Estimated by a model fitted to DFT

Fm-3m InTe(110) on I-42m Cu2HgSiTe4(103) by ML-estimated r²SCAN+rVV10 (remark: this method failed a lab check: work of separation) => work of separation 0.53 J/m²